Values estimated by a neural network for possibly hypothetical materials

Within ML-r2SCAN, Ge₉Pt₁₁Rh₃Se₃ [#26] is found to have a formation energy of -0.47 eV/atom.
YMg₂Zn₄Ni₂ [#136] was studied in ML-r2SCAN, where its formation energy equals -0.25 eV/atom.
Within ML-r2SCAN, Hf₂ZrPd₄Sb₄ [#6] is found to have a formation energy of -0.69 eV/atom.
Pa₂Ni₄Mo₃Ir₃ [#99] was studied in ML-r2SCAN, where its formation energy equals -0.35 eV/atom.